formula; space group; case; theory; ionisation energy [eV]
CaZnTe2; I-42d; (110)-oriented surface, from the bulk band edges; ML-r2SCAN+rVV10; 5.34
Ra3(PO4)2; R-3m; (01-18) surface, from the bulk band edges; ML-r2SCAN; 5.87
zirconium(IV) carbonate; P21/c; (11-1)-oriented surface, from the bulk band edges; ML-HSE06; 9.39
SrZr4(PO4)6; R-3; (10-14) surface, from the bulk band edges; ML-HSE06; 8.39